# Values estimated by a neural network for possibly hypothetical materials (not simulated directly)

Crystal; Space group; Functional; Mean linear CTE at 300 K [10⁻⁶/K]
Hf4Sn2N3; R-3m, rhombohedral; ML-r2SCAN; 8.7